Estimated by a model fitted to DFT

orthorhombic hafnium oxide HfO₂ [Pca2₁], (Sc(Hf) + Liᵢ) complex by ML-predicted DFT-HSE06 (remark: shallow levels aren't counted) => transition level above valence band (0/-2) 5.71 eV
4H-SiC [P63mc], Sc on Si's site next to interstitial Be by ML-predicted DFT-HSE06 (remark: shallow levels aren't counted) => transition level above valence band (+1/-1) 2.7 eV